Surrogate-model predictions

At the ML-predicted r2SCAN+rVV10 level, Pnma titanium monosilicide (001) on a Pm3̄m CsHgF₃ (110) substrate (remark: this method failed a lab check: work of separation) shows a work of separation of 2.3 J/m².
According to ML-predicted r2SCAN+rVV10, P31c Si3N4(10-10) on R-3 ZnSnF6(01-12) has a work of separation of 1.3 J/m².
According to ML-predicted r2SCAN+rVV10, In(101) on InTaO4(010) (wolframite structure) (remark: this method failed a lab check: a work of adhesion's change between two substrates) has a work of separation of 0.9 J/m².
At the ML-predicted r2SCAN+rVV10 level, potassium chloride (001) (rock salt type) covered by calcium (001) (remark: this method failed a lab check: a work of adhesion's change between two substrates) shows a work of separation of 0.2 J/m².